Estimates for ideal, clean interfaces

We ran surrogate r2SCAN+rVV10 on tetragonal V3B2(201) grown on cubic SrHg(100) and found that its interfacial work of separation is 1.9 J/m². We ran surrogate r2SCAN+rVV10 on bcc Nb(110) grown on rhombohedral Ni3Se2(10-11) and found that its interfacial work of separation is 3.1 J/m². When Pm-3m SmRh(100) on P42/mnm IrO2(110) is calculated with surrogate r2SCAN+rVV10, the interfacial work of separation is 4.7 J/m². When tetragonal Nb3Si(110) grown on hexagonal Ti(10-11) is calculated with surrogate r2SCAN+rVV10, the interfacial work of separation is 4.4 J/m². When cubic Ir(111) grown on orthorhombic Zr2Se(010) is calculated with surrogate r2SCAN+rVV10, the interfacial work of separation is 4.6 J/m². When orthorhombic KO(110) grown on cubic SrF2(110) is calculated with surrogate r2SCAN+rVV10, the interfacial work of separation is 0.5 J/m². When B2 ErMg(111) grown on tetragonal TiH2(101) is calculated with surrogate r2SCAN+rVV10, the interfacial work of separation is 2.1 J/m². We ran surrogate r2SCAN+rVV10 on orthorhombic YGe3(010) grown on cubic BP(100) (remark: this method failed a lab check: work of separation) and found that its interfacial work of separation is 2.4 J/m². We ran surrogate r2SCAN+rVV10 on hexagonal Nb3Te4(10-10) grown on α-Ti3SiC2(0001) and found that its interfacial work of separation is 2.5 J/m². We ran surrogate r2SCAN+rVV10 on hexagonal TaSi2(0001) grown on orthorhombic FeAl3Si2(110) and found that its interfacial work of separation is 3 J/m². We ran surrogate r2SCAN+rVV10 on Fm-3m HfC(100) on Pbam Ca2SnO4(101) (remark: this method failed a lab check: work of separation) and found that its interfacial work of separation is 1.3 J/m². We ran surrogate r2SCAN+rVV10 on CuPd(110) on a Mg-terminated KMgF3(001) (cubic perovskite type) substrate (remark: this method failed a lab check: a work of adhesion's change between two substrates) and found that its interfacial work of separation is 0.6 J/m². We ran surrogate r2SCAN+rVV10 on cubic NbRuSb(110) grown on tetragonal Cu2ZnGeS4(110) and found that its interfacial work of separation is 1.6 J/m². When hexagonal TaS2(0001) grown on orthorhombic Ag2BaSnS4(001) is calculated with surrogate r2SCAN+rVV10 (remark: this method failed a lab check: work of separation), the interfacial work of separation is 0.3 J/m². We ran surrogate r2SCAN+rVV10 on cubic Li2Te(111) grown on tetragonal BaZrN2(001) and found that its interfacial work of separation is 0.8 J/m². When Pm-3m ZrRu(110) on Cmcm Pd3S(001) is calculated with surrogate r2SCAN+rVV10, the interfacial work of separation is 3.3 J/m². We ran surrogate r2SCAN+rVV10 on fcc Ni(111) grown on tetragonal Mo5Ge3(110) and found that its interfacial work of separation is 3.9 J/m². We ran surrogate r2SCAN+rVV10 on cubic LuMg(110) grown on tetragonal ZnGeP2(110) (remark: this method failed a lab check: work of separation) and found that its interfacial work of separation is 2.7 J/m². We ran surrogate r2SCAN+rVV10 on hexagonal WB2(0001) grown on hexagonal YCu5(10-10) and found that its interfacial work of separation is 3.6 J/m². When hcp Lu(10-10) grown on tetragonal Sr4As2O(001) is calculated with surrogate r2SCAN+rVV10 (remark: this method failed a lab check: work of separation), the interfacial work of separation is 1.2 J/m². We ran surrogate r2SCAN+rVV10 on tetragonal WSi2(101) grown on hexagonal Ti2GaC(0001) and found that its interfacial work of separation is 4.4 J/m². When Sc(0001) on HfSiO4(101) (zircon structure) is calculated with surrogate r2SCAN+rVV10 (remark: this method failed a lab check: a work of adhesion's change between two substrates), the interfacial work of separation is 2 J/m². We ran surrogate r2SCAN+rVV10 on rock-salt NdTe(100) grown on monoclinic PbTi3O7(001) (remark: this method failed a lab check: work of separation) and found that its interfacial work of separation is 1.5 J/m². We ran surrogate r2SCAN+rVV10 on monoclinic NbSe3(10-1) grown on FeB-type ZrGe(001) and found that its interfacial work of separation is 0.8 J/m².